A fitted model's guesses (not first-principles results).

Q: What does ML-HSE06 give for monoclinic CrF7MgSr(1 0 -1) surface (space group P21/c, #14) (from the bulk band edges)?
A: The ionization energy is 8.93 eV.

Q: What does ML-HSE06 give for the (101) surface of C10H4CuN5O2 (space group P-1) (from the bulk band edges)?
A: The ionization energy is 6.01 eV.

Q: What does ML-r2SCAN+rVV10 give for triclinic C18H16HgN14O2(1 1 -2) surface (space group P-1, #2) (from the bulk band edges)?
A: The ionization energy is 6.36 eV.

Q: What does ML-HSE06 give for triclinic AgBaNbS8Sn3(2 1 2) surface (space group P-1, #2) (from the bulk band edges)?
A: The ionization energy is 5.26 eV.

Q: What does ML-HSE06 give for triclinic AsCsMnRb2S4Se(-1 1 1) surface (space group P-1, #2) (from the bulk band edges)?
A: The ionization energy is 4.75 eV.

Task: estimate the ML-HSE06 result for trigonal AcIO6Zn(0001) surface (space group P312, #149) (from the bulk band edges).
Answer: ionization energy 5.84 eV

Q: What does ML-HSE06 give for tetragonal CsLaTe2(1 1 0) surface (space group P-421m, #113) (from the bulk band edges)?
A: The ionization energy is 4.36 eV.

Q: What does ML-r2SCAN+rVV10 give for triclinic FrO2PS(1 1 -2) surface (space group P-1, #2) (from the bulk band edges)?
A: The ionization energy is 5.99 eV.